Estimates for ideal, clean interfaces

Within ML-estimated r2SCAN+rVV10, the La (111)/Sr-terminated SrMoO3 (001) interface (remark: this method has passed no lab check, and failed one on pairs that react) is found to have a work of separation W_sep of 1.46 J/m2.
Pm-3m HoRh(110) on I4/mcm Mo5Si3(110) was studied in ML-estimated r2SCAN+rVV10, where its work of separation W_sep equals 3.47 J/m2.
Within ML-estimated r2SCAN+rVV10, Ni2In3 (10-10) (P-3m1) covered by NiAl (110) (Pm-3m) is found to have a work of separation W_sep of 2.39 J/m2.
Within ML-estimated r2SCAN+rVV10, KBr (100) (Fm-3m) covered by CdP2 (100) (Pna2_1) is found to have a work of separation W_sep of 0.31 J/m2.
Bi2GeTe4 (0001) (R-3m) covered by Li2Se (111) (Fm-3m) was studied in ML-estimated r2SCAN+rVV10, where its work of separation W_sep equals 0.29 J/m2.
Pt (111) (Fm-3m) covered by Pb (111) (Fm-3m) was studied in ML-estimated r2SCAN+rVV10, where its work of separation W_sep equals 2.95 J/m2.
LaNi2 (111) (Fd-3m) covered by Ru (10-10) (P6_3/mmc) was studied in ML-estimated r2SCAN+rVV10, where its work of separation W_sep equals 4 J/m2.
RbSmSe2 (10-11) (R-3m) covered by Os (10-11) (P6_3/mmc) was studied in ML-estimated r2SCAN+rVV10 (remark: this method failed a lab check: work of separation), where its work of separation W_sep equals 1.41 J/m2.